Predictions of a model fitted to DFT for possibly hypothetical materials (not calculations):

ML-r2SCAN meta-GGA run on LaHoAgPoNO5 in P-1, at 300 K finished: median MFP of heat-carrying phonons = 17.2 nm
ML-r2SCAN meta-GGA run on Zn9B2N8 in P-6m2, at 300 K finished: median MFP of heat-carrying phonons = 18.1 nm
ML-r2SCAN meta-GGA run on Al2ZnSeS3 in Pmc21, at 300 K finished: median MFP of heat-carrying phonons = 130 nm
ML-r²SCAN+rVV10 run on Rb8SnSb4 in Fd-3m, at 300 K finished: median MFP of heat-carrying phonons = 22.5 nm
ML-r2SCAN meta-GGA run on HgMg3S4 in P-43m, at 300 K finished: median MFP of heat-carrying phonons = 17.1 nm
ML-r²SCAN+rVV10 run on CaBe7Sn8N16 in I-42d, at 300 K finished: median MFP of heat-carrying phonons = 95 nm
ML-r2SCAN meta-GGA run on SrCa2F6 in I4/mmm, at 300 K finished: median MFP of heat-carrying phonons = 13.4 nm
ML-r2SCAN meta-GGA run on TlAg3Pd8F20 in R3m, at 300 K finished: median MFP of heat-carrying phonons = 5.5 nm